LiY<sub>2</sub>Ga<sub>4</sub> intermetallic (I4/mmm), (1 1 2) facet | ML-r2SCAN | surface energy: 1.08 J/m2
TaN on CdTe(110) | ML-r2SCAN | interface energy: -0.28 J/m²
Au<sub>3</sub>CoN<sub>20</sub>O<sub>56</sub> (P-1), (-1 1 1) facet | ML-r2SCAN+rVV10 | surface energy: 0.23 J/m2
non-crystalline Zr–C–H (79 at.% Zr, 10 at.% C and 11 at.% H, 2.440 g/cm3) | ML-r2SCAN+rVV10 (remark: a learned potential made the glass) | Young's modulus: 94 GPa
CuC<sub>2</sub>O<sub>2</sub>Br<sub>2</sub>H<sub>10</sub>Cl<sub>2</sub> (P-1) | ML-r2SCAN+rVV10 and HSE06 | electronic permittivity: 2.94
Ir3Ru on amorphous Al2O3 | ML-r2SCAN (remark: a learned potential made the glass; this method failed a lab check) | effective work function: 4.87 eV
CoBH<sub>24</sub>C<sub>24</sub>N<sub>16</sub>O<sub>4</sub> (P2<sub>1</sub>/c) | ML-r2SCAN+rVV10 | bulk modulus: 15.7 GPa
non-crystalline Si–As–Te (7 at.% Si, 21 at.% As and 72 at.% Te) | ML-r2SCAN+D3 (remark: a learned potential made the glass) | predicted gap without tail states: 1.00 eV
TiZr<sub>2</sub> intermetallic (P-3m1), (01-11) facet | ML-r2SCAN+rVV10 | surface energy: 1.94 J/m2
Ga<sub>8</sub>Sr<sub>3</sub>Sb<sub>3</sub>As<sub>7</sub> (Cm) | ML-HSE06 | predicted band gap: 0.60 eV
amorphous SiO<sub>2</sub>/HfO<sub>2</sub> with a mixed-oxide dipole layer (75% Ga, 25% Ge) | ML-r2SCAN (remark: a learned potential made the glass; this method failed a lab check; the HfO2 is largely crystalline) | threshold shift: 0.111 V
largely disordered RuHf on amorphous Al2O3 | ML-r2SCAN (remark: a learned potential made the glass; this method failed a lab check) | effective work function: 3.77 eV
Ta<sub>2</sub>Ni/AlGaN<sub>2</sub>(10-10) contact | ML-r2SCAN with HSE06 band edges (remark: this method failed a lab check) | electron barrier: 1.54 eV
Ni<sub>2</sub>Si(001)/RbNdS<sub>2</sub>(10-14) interface | ML-r2SCAN+rVV10 with HSE06 band edges (remark: this method failed a lab check; 4f levels left out) | electron barrier: 0.89 eV
Mg<sub>3</sub>B<sub>7</sub>N<sub>7</sub>Te<sub>3</sub> (P1) | ML-G0W0 with spin-orbit coupling | predicted band gap: 2.62 eV
a-Co–Hf–Al–Cr (49 at.% Co, 27 at.% Hf, 18 at.% Al and 6 at.% Cr) | ML-r2SCAN (remark: a learned potential made the glass) | density: 9.89 g/cm³
TiAl(101) on In2O3(0001) (corundum structure) | ML-r2SCAN+rVV10 (remark: this method failed a lab check) | work of separation: 2.36 J/m²
Cs3TlCe2Se6 (Immm) | ML-HSE06 | predicted band gap: 1.06 eV
NiAl(110) on Na2O(110) (antifluorite structure) | ML-r2SCAN+rVV10 with HSE06 band edges | electron barrier: 0.29 eV
GeSiTeSe (R3m) | ML-HSEsol | predicted band gap: 0.34 eV
non-crystalline Hf-Al-O-N (cation ratio Hf:Al = 52:48, N/(N+O) = 0.22) | ML-r2SCAN+rVV10 (remark: a learned potential made the glass) | density: 7.13 g/cm³
Cd<sub>2</sub>CuF<sub>6</sub> (cadmium copper fluoride) (P4<sub>2</sub>/mnm) | ML-r2SCAN | predicted band gap: 1.16 eV
HfO<sub>2</sub> with a Ca<sub>3</sub>Pd metal gate | ML-r2SCAN (remark: a learned potential made the glass) | unrelaxed work of separation: 2.60 J/m²
MgCd<sub>2</sub>Se<sub>3</sub> (magnesium cadmium selenide) (Cmc2<sub>1</sub>) | ML-r2SCAN | electronic permittivity by r2SCAN: 5.44
barium indium oxide (Ba<sub>2</sub>In<sub>2</sub>O<sub>5</sub>) (I422) | ML-HSE06 | predicted band gap: 2.22 eV
PtPb<sub>4</sub>/ZnO(0001) contact | ML-r2SCAN with HSE06 band edges (remark: this method failed a lab check) | electron barrier: -0.40 eV
Tl5TiF9 (Pmc21), at 300 K | ML-r2SCAN | isotopically pure lattice thermal conductivity: 0.38 W/(m K)
Pt(111) on Ta-ended aluminium diboride-type TaB<sub>2</sub>(0001) | ML-r2SCAN+rVV10 (remark: this method failed a lab check) | work of separation: 6.12 J/m²
NiMo<sub>2</sub>Si (nickel molybdenum silicide) (Ama2) | ML-r2SCAN | bulk modulus: 265 GPa
Na3ScPu2Te6 (C2/m), neutral Pu vacancy, Pu-rich | ML-r2SCAN+rVV10 | formation energy: 4.69 eV
Zn6In (P4/mmm), (102) surface | ML-r2SCAN | surface energy: 0.58 J/m2
BaWO4 (P21/c) | ML-r2SCAN+rVV10 | bulk modulus: 77 GPa